Surrogate-model predictions for known or invented materials (not simulated directly):

Calculations on Mg4YbAsTe4 (space group Cmc21) (carriers: holes) with ML-HSE06 with spin-orbit coupling where it matters, averaged at 300 K, over all directions yield a mean hole mass in HSE06 of 1.46 mₑ.
With ML-r²SCAN+rVV10, we obtain for Na2TiO2F4 (space group C2/m) a hole mass of 11.5 m_e.
With ML-r2SCAN meta-GGA, we obtain for La2Y4Sb6O21 (space group C2/m) a hole mass of 2.04 m_e.
With ML-r²SCAN+rVV10, we obtain for MgAl2SiSb4 (space group P21212) a hole mass of 0.42 m_e.
With ML-r²SCAN+rVV10, we obtain for C4H4ClNOS (space group P21/c) a hole mass of 6.2 m_e.
Calculations on C22H18 (space group P-1) with ML-r²SCAN+rVV10 yield a hole mass of 4.6 m_e.
Calculations on Bi4Nb2O11 (space group P-1) with ML-r2SCAN meta-GGA yield a hole mass of 4.7 m_e.
Calculations on SrPbGa4O8 (space group Imm2) with ML-r2SCAN meta-GGA yield a hole mass of 4.2 m_e.
Calculations on C12F11O3 (space group P21) with ML-r²SCAN+rVV10 yield a hole mass of 9.8 m_e.
Calculations on Si30H30C5N4O6 (space group P21) with ML-r²SCAN+rVV10 yield a hole mass of 5.2 m_e.
Calculations on Fr3TaF8 (space group I4/mmm) with ML-r2SCAN meta-GGA yield a hole mass of 9.7 m_e.
With ML-r²SCAN+rVV10, we obtain for LaLiSnTeSe2 (space group C2/m) a hole mass of 0.67 m_e.